All results below come from a machine-learned surrogate that estimates what the named method would give; none is a calculation or measurement. Some random noise has been added.

For the pairing energy for neutral pair from neutral constituents (positive = bound) for the molybdenum–arsenic complex (Mo_i–As_Si) in elemental silicon-I, the ML-estimated HSE value is 0.4 eV.
In ML-estimated r²SCAN, the film-substrate work of separation (including relaxation, with the impurity remaining on the surface where it is more stable) associated with the Al(001)/MgB2(10-11) interface after the addition of 7.4e14 oxygen atoms per square centimetre (remark: not checked against measurements) is 1.3 J/m².
For an interstitial iron atom held at a vacancy whose nearest neighbours include three B in Si-I, ML-estimated HSE gives the interstitial trapping energy (energy before capture minus energy after, neutral charge states throughout) as 3.5 eV.
The ML-estimated HSE value of the binding energy (positive if they attract) (between neutral defects) for a pair made of an As monovacancy and a Mo atom occupying an Al lattice site (V_As–Mo_Al) in AlAs (aluminium arsenide) is 0.9 eV.
ML-estimated HSE predicts the pairing energy (neutral defects, isolated defects minus complex) for C on N's site next to Ta on B's site in h-BN (P63/mmc) to be about 4.62 eV.
Within the ML-estimated HSE approximation, the binding energy E_b (positive means attraction) for neutral pair from neutral constituents for a nearest-neighbor B_{In}–F_{O} pair in bixbyite indium oxide takes the value 0.9 eV.
When substitutional phosphorus on the Ge site at the interface of Ge(111) with an overlayer of GdSi2 (ThSi2 type) (remark: an idealized interface) is treated with ML-estimated r²SCAN, the dopant segregation energy is -0.9 eV.
As for an interface between a-Al0.6Si0.4O1.7 and Si(100) containing the C_i defect (remark: an idealized interface; a learned potential made the glass), the interfacial dopant segregation energy with ML-estimated r²SCAN comes out at -1.7 eV.
For a layer of Ca(001) on a substrate of ReB2(11-20) with 1.2e15 fluorine atoms per square centimetre sandwiched between them (remark: this method has passed no lab check, and failed one on pairs that react), the ML-estimated r2SCAN+rVV10 work of separation is 2.7 J/m².
